Output of a DFT surrogate for real and hypothetical materials.

amorphous Ge6Sb16Te20Se58 was studied in an ML model of a learned potential, where its density equals 4.95 g/cm³.
Within ML-r²SCAN+U+rVV10, Ga2UCl6 (P21/c) (at 300 K) is found to have a κL (isotopically pure) of 0.39 W/m·K.
Within ML-r²SCAN, a crystalline Ta3MoN4 electrode on ZrO2 (remark: a learned potential made the glass; this method failed a lab check) is found to have a WF_eff of 4.44 eV.
Ni2PtNpO8 (Cmmm) was studied in ML-HSE06, where its predicted band gap equals 0.04 eV.
A neutral missing Ge atom in LaCoGe (P4/nmm) (Ge-rich) was studied in ML-r²SCAN, where its formation energy E_f equals 3.17 eV.
amorphous 71SiO2·25.2Al2O3·3.9B2O3 was studied in ML-r²SCAN+rVV10 (remark: a learned potential made the glass), where its per-atom formation energy equals -3.00 eV atom⁻¹.
Within ML-r²SCAN, AlIn2As3O12 (P4/n) is found to have a bulk modulus K of 125 GPa.
tellurium in copper at 800 K was studied in ML-r²SCAN, where its free energy of solute segregation to grain boundaries equals -0.92 eV.
Within ML-r²SCAN, Y5Ru2In4 (Pbam) is found to have a shear modulus of elasticity of 38.5 GPa.
Within ML-r²SCAN and r²SCAN+rVV10, Ca3BiI3 (P63/mmc) is found to have an ε_inf of 5.25.
BaPt5Au7 (Imm2) was studied in ML-r²SCAN, where its shear modulus of elasticity equals 38.5 GPa.
Within ML-r²SCAN, Nb4C3 (I-4) is found to have a plasma energy ħω_p of 2.65 eV.